Neural-network predictions for real and hypothetical materials

When MgCl<sub>2</sub>(0001) on cubic C(100) is calculated with ML-r²SCAN+rVV10, the interface dipole is -0.23 eV.

We ran ML-r²SCAN+rVV10 on BiPO<sub>4</sub> (No. 2) and found that its estimated least direct gap with spin-orbit coupling is 3.67 eV.

When Ca5Se4S (Immm) is calculated with ML-r²SCAN+rVV10, the widest phonon gap is 0 cm-1.

When Te<sub>3</sub>S<sub>4</sub> (No. 65) is calculated with ML-r²SCAN, the rms Fermi velocity is 8.5 ×10⁵ m/s.

When intermetallic Ca<sub>2</sub>Ag<sub>4</sub>Ga<sub>3</sub>Al (No. 115) is calculated with ML-r²SCAN, the states at the Fermi level is 0.440 per eV per atom.

We ran ML-r²SCAN shifted to the HSE06 gap on K<sub>2</sub>Sr<sub>2</sub>C<sub>3</sub>O<sub>9</sub> (No. 146) and found that its Abbe number is 68.

We ran ML-r²SCAN on the hafnium nitride Hf<sub>5</sub>N<sub>2</sub> (No. 15) and found that its hydrostatic bulk modulus is 174 GPa.

When intermetallic Sc<sub>4</sub>CuZn<sub>5</sub> (No. 123) is calculated with ML-r²SCAN, the absorption of a small sphere in water (700 to 1350 nm) is 6.88 μm²/μm³.

We ran ML-r²SCAN on intermetallic Sr<sub>2</sub>IrSn<sub>4</sub> (No. 38) and found that its width of hyperbolic range is 0.000 eV.

We ran ML-r²SCAN on Co<sub>8</sub>SiSb<sub>2</sub> (No. 12) and found that its resistivity times mean free path along best axis is 12.5 ×10⁻¹⁶ Ω m².

When the barium calcium indium antimonide Ba<sub>3</sub>Ca<sub>3</sub>In<sub>4</sub>Sb<sub>8</sub> (No. 9) is calculated with ML-r²SCAN+rVV10 shifted to the HSE06 gap, the birefringence at long wavelengths is 0.169.

We ran ML-r²SCAN on intermetallic Sr<sub>4</sub>Pd<sub>3</sub>Al (No. 25) and found that its interband ε2 (1 eV) is 24.8.

We ran ML-r²SCAN on ScMgCsSe<sub>2</sub>S (No. 11) (at 300 K) and found that its frequency below which heat is carried (50%) is 49.8 cm-1.

We ran ML-r²SCAN on intermetallic Pd<sub>2</sub>AgGa<sub>2</sub> (No. 12) and found that its width of hyperbolic range is 0.000 eV.

When CeCsAsS (No. 2) is calculated with ML-HSE06, the estimated band gap with spin-orbit coupling is 1.29 eV.

We ran ML-r²SCAN and HSE06 on LiMg3RuO6 (R-3c) and found that its birefringence is 0.048.

We ran ML-r²SCAN+rVV10 on the magnesium tin selenide MgSn<sub>4</sub>Se<sub>5</sub> (No. 166) and found that its absorption of a small sphere in water (700 to 1350 nm) is 1.41 μm²/μm³.

When Sr2SnTe3F2 (Pnma) (at 300 K) is calculated with ML-r²SCAN, the median free path (heat carriers) is 12.4 nm.

We ran ML-r²SCAN+rVV10 and r²SCAN on the barium bismuth oxide BaBi<sub>2</sub>O<sub>4</sub> (No. 12) and found that its strongest infrared line is 221 cm-1.

When intermetallic Y<sub>3</sub>RhGa<sub>2</sub> (No. 123) is calculated with ML-r²SCAN, the hydrostatic bulk modulus is 80 GPa.

When the strontium nickel aluminum fluoride Sr<sub>2</sub>NiAlF<sub>9</sub> (No. 2) is calculated with ML-r²SCAN + SOC, the conduction spin splitting is 0.0 meV.

When intermetallic FeCo<sub>7</sub>Cu<sub>4</sub> (No. 12) is calculated with ML-r²SCAN, the resistivity times mean free path is 9.2 ×10⁻¹⁶ Ω m².

When the strontium calcium germanide SrCaGe<sub>2</sub> (No. 26) is calculated with ML-r²SCAN, the longitudinal sound speed is 4.62 km/s.

We ran ML-r²SCAN on the magnesium iron boride MgFe<sub>4</sub>B<sub>4</sub> (No. 86) and found that its lowest plasma frequency is 0.50 eV.